Estimated by a model fitted to DFT

Na(100)/Ni3Sn4(100) junction / surrogate r2SCAN+rVV10 / work of separation per unit area 1.42 J/m2
P6/mmm HfB2(10-11) on I4/m Nb5Te4(110) / surrogate r2SCAN+rVV10 / work of separation per unit area 1.59 J/m2
PbSe(111)/Y3TaO7(110) junction / surrogate r2SCAN+rVV10 / work of separation per unit area 0.47 J/m2
Au(111)/BaCu2O2(112) junction / surrogate r2SCAN+rVV10 (remark: this method failed a lab check: work of separation) / work of separation per unit area 1.14 J/m2
MnPt(101)/PrHg(111) junction / surrogate r2SCAN+rVV10 / work of separation per unit area 2.59 J/m2
CuInO2(11-20)/Ba4Ta2O9(10-10) junction / surrogate r2SCAN+rVV10 / work of separation per unit area 0.76 J/m2
Im-3m Na(110) on P3121 B2O3(01-11) / surrogate r2SCAN+rVV10 (remark: this method failed a lab check: work of separation) / work of separation per unit area 0.55 J/m2
Au(111)/Nb3B2(110) junction / surrogate r2SCAN+rVV10 / work of separation per unit area 4 J/m2
Au(100)/ZnF2(100) junction / surrogate r2SCAN+rVV10 (remark: this method failed a lab check: work of separation) / work of separation per unit area 0.44 J/m2
Ho(0001)/KTbS2(10-14) junction / surrogate r2SCAN+rVV10 (remark: this method failed a lab check: work of separation) / work of separation per unit area 1.63 J/m2
Na2Se(111)/AgBr(110) junction / surrogate r2SCAN+rVV10 / work of separation per unit area 0.61 J/m2
Ti3SiC2(10-12)/NbRu(101) junction / surrogate r2SCAN+rVV10 / work of separation per unit area 4.18 J/m2
ZrB2(0001)/Rb2Se(111) junction / surrogate r2SCAN+rVV10 (remark: this method failed a lab check: work of separation) / work of separation per unit area 0.43 J/m2
CoAl(110) deposited on C-terminated Ti3AlC(111) / surrogate r2SCAN+rVV10 (remark: this method has passed no lab check, and failed one on pairs that react) / interface separation energy 4.06 J/m2
Al(110)/TiRe(110) junction / surrogate r2SCAN+rVV10 / work of separation per unit area 4.32 J/m2
WTe2(001)/Hf(10-10) junction / surrogate r2SCAN+rVV10 / work of separation per unit area 1.55 J/m2